Neural-network predictions for materials that may not exist:

Al3 Co2 Fe3 in I-42m by ML-r2SCAN → average linear thermal expansion coefficient at 300 K 10.7 10⁻⁶/K
Nb1 O7 Pr2 Sc1 in Imma, vanadium incorporated on the Sc sublattice by ML-HSE06 (remark: further charges may be stable; 4f levels left out) → (0/-1) level relative to the valence band maximum 3.50 eV
Mo(110) on Pt2Si(101) (ThH2 structure) by ML-r²SCAN+rVV10 (remark: this method failed a lab check) → work of separation (WoS) 3.82 J/m2
Ca5 Zn3 in P4/mmm by ML-r2SCAN → bulk modulus B0 28.5 GPa
amorphous Si40Zn1.7O11.7N46.7 by ML-r²SCAN with HSE06's shift (remark: a learned potential made the glass; this method failed a lab check) → estimated Tauc-plot optical bandgap 4.60 eV
F6 Tl3 W1 in C2/m by ML-r²SCAN+U (remark: without LO-TO splitting) → ω_max(Γ) 484 1/cm
film of trigonal BaMg2As2(0001) on orthorhombic indium monosulfide (010) by ML-r²SCAN+rVV10 with HSE06 band edges → valence band offset ΔEv (positive if lower in InS) 0.56 eV
amorphous arsenic-antimony-sulfur (14 at.% As, 8 at.% Sb and 78 at.% S) by an ML model of a learned potential → mass density (ρ) 2.74 g/cm³